Calculated results with some random noise added

Formula & Space group & Case & Method & Remark & Result \\
\hline
monoclinic HfO2 & P21/c & nearest-neighbour pair of substitutional C on the O site and interstitial H & approximate HSE06 & - & fixed-charge binding energy for C_O(-2) + H_i(+1) → C_O–H_i(-1) 2.33 eV \\
SiGe, ordered as zinc blende (the real alloy is random) & - & complex of interstitial F and a F_i interstitial & approximate HSE06 & F_i–F_i(0) can rearrange into a lower defect; F_i(+1) can rearrange into a lower defect; F_i can rearrange into a lower defect & binding energy of the pair in charge state 0 1.76 eV \\
silicon & - & Zn on the Si site beside substitutional P on the Si sublattice & approximate HSE06 & - & binding energy (positive if they attract) (P_Si(+1) + Zn_Si(-2) → P_Si–Zn_Si(-1)) 1.34 eV \\
cubic BN & - & C replacing a B atom paired with a V_N vacancy & approximate HSE06 & C_B–v_N can rearrange into a lower defect; v_N can rearrange into a lower defect & binding energy (positive if they attract) (C_B(+1) + v_N(+1) → C_B–v_N(+2)) 0.02 eV \\
monoclinic ZrO2 & P21/c & 1NN complex of a single Si atom replacing Zr with the Nb_Zr substitutional defect & approximate HSE06 & some electrons of Si_Zr(-2) may be the host's own & binding energy (attraction positive) for Nb_Zr(-1) + Si_Zr(-2) → Nb_Zr–Si_Zr(-3) -0.19 eV \\
wurtzite GaN & - & nearest-neighbor pair of the gallium vacancy and a cadmium atom occupying a gallium site & approximate HSE06 & Cd_Ga–v_Ga(-4) may not be converged; Cd_Ga–v_Ga can rearrange into a lower defect & fixed-charge binding energy for Cd_Ga(-1) + v_Ga(-3) → Cd_Ga–v_Ga(-4) -1.09 eV \\
cubic Y2O3 & - & nearest-neighbor pair of a missing O atom and N at an O site & approximate HSE06 & - & complex binding energy for total charge 0 -0.06 eV \\
α-quartz SiO2 & P3221 & complex of a Zr atom occupying a Si site and an extra, interstitial Li atom & approximate HSE06 & - & binding energy (positive if they attract) (between neutral defects) 1.37 eV \\
zinc-blende GaAs & F-43m & B_Ga substitution paired with a H_i interstitial & approximate HSE06 & - & Fermi-level-dependent binding energy at mid-gap 0.64 eV \\